Estimated by a model fitted to DFT

estimated r2SCAN+rVV10 predicts that Fm-3m CaO(100) on top of Fdd2 PdF4(100) has a work of interfacial separation of 1.92 J/m².
estimated r2SCAN+rVV10 gives P63/mcm Sc5Ge3(10-10) on P4/nmm LaSF(101) (remark: this method failed a lab check: work of separation) a work of interfacial separation of 1.77 J/m².
estimated r2SCAN+rVV10 predicts that Fm-3m NbN(100) on P6/mmm ScB2(10-11) has a work of interfacial separation of 2.45 J/m².
estimated r2SCAN+rVV10 predicts that I4/mmm In(110) on P-3m1 TiTe2(0001) has a work of interfacial separation of 0.51 J/m².
estimated r2SCAN+rVV10 predicts that P2_1/c NdS2(100) on top of R-3m Ba2NF(10-14) has a work of interfacial separation of 1.11 J/m².
estimated r2SCAN+rVV10 gives Fm-3m Pt(100) on Pnma Na2S5(110) (remark: this method failed a lab check: work of separation) a work of interfacial separation of 1.79 J/m².
estimated r2SCAN+rVV10 gives I-42d CuInTe2(001) on top of I4/mmm Sr2ZnN2(001) a work of interfacial separation of 0.56 J/m².
estimated r2SCAN+rVV10 predicts that Fd-3m LaRh2(100) on top of P4/nmm ZrSiS(001) has a work of interfacial separation of 1.88 J/m².
estimated r2SCAN+rVV10 predicts that Pca2_1 HfO2(100) on top of I4/mmm Sr4As2O(001) has a work of interfacial separation of 1.37 J/m².
estimated r2SCAN+rVV10 gives Fm-3m Pd(110) on top of Pnna BiNbO4(110) (remark: this method failed a lab check: work of separation) a work of interfacial separation of 1.51 J/m².
estimated r2SCAN+rVV10 predicts that P6_3/mmc Cr2AlC(0001) on top of Fm-3m Ag(110) has a work of interfacial separation of 2.69 J/m².
estimated r2SCAN+rVV10 predicts that Pnma MoGe2(001) on top of C2/m Ni3Sn4(20-1) has a work of interfacial separation of 2.51 J/m².
estimated r2SCAN+rVV10 predicts that Pm-3m NbRh3(100) on top of I4/mcm Cr5B3(101) has a work of interfacial separation of 5.54 J/m².
estimated r2SCAN+rVV10 predicts that Fddd TiSi2(010) on top of P4_2/nmc ZrO2(001) (remark: this method failed a lab check: work of separation) has a work of interfacial separation of 1.45 J/m².
estimated r2SCAN+rVV10 predicts that R-3m PtCoO2(0001) on top of P6_3/mmc Na3As(0001) (remark: this method failed a lab check: work of separation) has a work of interfacial separation of 2.75 J/m².
estimated r2SCAN+rVV10 gives Im-3m Fe(100) on Cmcm BaZnOS(110) (remark: this method failed a lab check: work of separation) a work of interfacial separation of 1.63 J/m².